{"formula": "Na2AlSc3O7", "sg": "P63/mmc, no. 194", "xc": "ML-r2SCAN+U", "formation energy [eV per atom]": -3.31}